Rough figures, taken from calculations and perturbed at random.

Approximate DFT-r2SCAN E<sub>mig</sub> along [0 0 1] for antimony diffusing interstitially in SnO<sub>2</sub> (P4<sub>2</sub>/mnm, rutile, net charge +5) (remark: In r2SCAN a form with the displaced host atom further from the guest, or the host further rearranged, lies up to 0.4 eV below the lowest compact form): about 1.44 eV.
For I-43d Th3Sb4(110) on F-43m GaP(110), we find the approximate r2SCAN+rVV10 work per unit area to separate the interface into two free surfaces to be about 1.26 J/m².
The entry for As substituting for Ge or Si at the Si<sub>0.75</sub>Ge<sub>0.25</sub>/Si(110) heterointerface (1.19×10¹⁴ atoms/cm²) (remark: the alloy is an ordered stand-in) records the approximate DFT-HSE06 partitioning energy (bulk Si<sub>0.75</sub>Ge<sub>0.25</sub> minus bulk Si) as about 0.0 eV.
[approximate DFT-HSE06] The binding energy of the complex for neutral defects (positive means attraction) for the vacancy-aluminum pair (V<sub>O</sub>–Al<sub>Sn</sub>) in cassiterite (SnO<sub>2</sub>) is about 3.1 eV.
Approximate DFT-HSE06 | the boron-boron pair (B<sub>Si</sub>–B<sub>Si</sub>) in 4H-SiC | binding energy of the complex for neutral defects (positive means attraction) | 1.06 eV
Estimated unrelaxed W<sub>sep</sub> for a largely disordered AlSr/a-Al<sub>2</sub>O<sub>3</sub> stack (remark: a learned potential made the glass) (approximate DFT-r2SCAN): 2.3 J/m².
In the case of MoTeSe/HfS<sub>2</sub> bilayer, the conduction band offset E<sub>c</sub>(top layer) − E<sub>c</sub>(bottom layer) from approximate r2SCAN+rVV10 with HSE06 band edges is 0.6 eV.
We report the approximate DFT-r2SCAN E<sub>mig</sub> for 3D diffusion for vacancy-assisted diffusion of substitutional cobalt on titanium sites in TiC (Fm-3m, rock-salt) (remark: The search reached its limit of time before it had tried every likely hop, so a lower path is likelier than usual; The C atoms round a vacancy of Ti can bond to each other in many ways, of which a search meets only some) as 5.93 eV.
